crystal & space group & case & theory & remark & result \\
\hline
CsCu$_2$PS$_4$ & Pmn2$_1$, no. 31 & - & ML-r²SCAN & - & m$_h$* 1.55 mₑ \\
LiPaS4Sn & P-1 & - & ML-r²SCAN+rVV10 & - & effective mass of electrons 10.8 mₑ \\
Ti$_3$C$_2$S & P6$_3$/mmc, no. 194 & (10$\bar{1}$1) face & ML-r²SCAN+rVV10 & - & surface energy 2.37 J/m² \\
amorphous Si$_{18}$Y$_{16.1}$Sc$_{5.1}$O$_{46.8}$N$_{14}$ & - & - & ML-r²SCAN & a learned potential made the glass & energy of formation per atom -2.93 eV/atom \\
In$_5$P$_3$S$_3$ & Cm, no. 8 & - & ML-r²SCAN & - & B$_0$ 42.6 GPa \\
Ti6ZnIn5 & Cmmm & (111) surface & ML-r²SCAN & - & surface energy 1.48 J/m² \\
Sn$_{0.7}$Sc$_{0.3}$O$_{1.13}$N$_{0.48}$/GaN interface & - & - & ML-r²SCAN with hybrid band edges & a learned potential made the glass; this method failed a lab check & conduction band offset (barrier for electrons) -0.59 eV \\
ScPdRu$_2$ & P4/mmm, no. 123 & (102) face & ML-LDA & - & WF 4.56 eV \\
Sr$_3$V$_2$O$_8$(0001) covered by Sm(0001) & - & - & ML-r²SCAN+rVV10 with HSE06 band edges & this method failed a lab check; 4f levels left out & n-type Schottky barrier 0.50 eV \\
HfSiO$_4$ with a Mo$_3$Al metal gate & - & - & ML-r²SCAN & a learned potential made the glass; this method failed a lab check & Φ$_m$,eff 4.08 eV \\
HfO$_2$ with a Ni$_3$Mo metal gate & - & - & ML-r²SCAN & a learned potential made the glass; this method failed a lab check & Φ$_m$,eff 4.26 eV \\
La4GeSe3 & I4/mmm & (100) surface & ML-r²SCAN & - & surface energy 0.61 J/m² \\